Calculated results with some random noise added

c-indium oxide, F interstitial defect (F_i)
functional: approximate HSE06
remark: F_i can rearrange into a lower defect
charge-state transition level (0/-) referenced to the VBM: 1.19 eV

low quartz (silica), F interstitial defect neighboring B at the Si position (F_i–B_Si)
functional: approximate HSE06
remark: B_Si–F_i(0) can rearrange into a lower defect; B_Si–F_i can rearrange into a lower defect
charge-state transition level (0/-) referenced to the VBM: 4.32 eV